A fitted model's guesses for real and hypothetical materials (not first-principles results)

- rhombohedral Mg4Ga3Al5O16 (space group R32): ML-HSE06 hybrid DFT estimated band gap 5.93 eV
- monoclinic Na4AcTaS6 (space group P2): ML-HSEsol estimated band gap 2.53 eV